# Predictions of a model fitted to DFT for real and hypothetical materials (not first-principles results)

CdS$_{0.8125}$Te$_{0.1875}$/AlAs$_{0.3125}$Sb$_{0.6875}$ heterostructure on a (001) GaSb substrate | ML-HSE06 + SOC (remark: this method failed a lab check) | hole barrier from the first layer into the second -1.01 eV
CsBC$_2$F$_8$ (P2$_1$/m, #11) | ML-HSE06 hybrid DFT | electronic permittivity 1.87
non-crystalline Hf$_{0.65}$La$_{0.18}$Zr$_{0.13}$Y$_{0.04}$O$_{1.89}$ | ML-r²SCAN+rVV10 (remark: a learned potential made the glass) | density 8.15 g/cm³
PtNi$_3$Ga$_4$La$_4$ (P-6, #174) | ML-r2SCAN meta-GGA | bulk modulus 80 GPa
CuSnN$_2$Li$_{12}$O$_6$ (I4$_1$md, #109) | ML-HSE06 hybrid DFT | electronic permittivity 3.61
Nb$_2$HgS$_4$ (R-3m, #166), (01-12) surface | ML-r2SCAN meta-GGA | work function 5.22 eV
C$_{12}$H$_{12}$N$_2$Te$_2$ (P-1, #2), vacancy on the N sublattice | ML-r²SCAN with HSE06 band edges (remark: further charges may be stable) | transition level above valence band (+1/0) 0.16 eV
CsMnO4 (Pnma), (210) surface, from the bulk band edges | ML-r2SCAN meta-GGA | ionization potential 7.91 eV
BeRh2SeS3 (P1) | ML-r2SCAN meta-GGA | hole mass 1.19 m_e
two-layer AlSe slab | ML-r²SCAN+rVV10 (remark: this method failed a lab check) | work of separation 0.224 J/m²
a-Cu$_{0.48}$Ir$_{0.23}$W$_{0.12}$B$_{0.17}$ | ML-r2SCAN meta-GGA (remark: a learned potential made the glass) | formation energy 0.07 eV/atom
PtSrS$_3$ (Cmc2$_1$, #36) | ML-HSE06 hybrid DFT | estimated band gap 1.30 eV